Estimated by a model fitted to DFT

Compound & Functional & Remark & Separation work [J/m2] \\
\hline
cubic Rh(110) on top of cubic CuI(110) & ML-r2SCAN+rVV10 & this method failed a lab check: work of separation & 1.73 \\
Fddd TiSi2(001) on Fm-3m Li2Se(111) & ML-r2SCAN+rVV10 & this method failed a lab check: work of separation & 0.57 \\